Surrogate-model predictions

According to surrogate DFT-r2SCAN, migration of the Ba_Zr–V_Zr pair in monoclinic zirconia [P2₁/c] (q = -6) has a migration barrier of 3 eV.
At the estimated DFT-r2SCAN level, H migration by the interstitial mechanism in In2O3 [Ia-3] (bixbyite, charge +1) shows a migration barrier of 0.97 eV.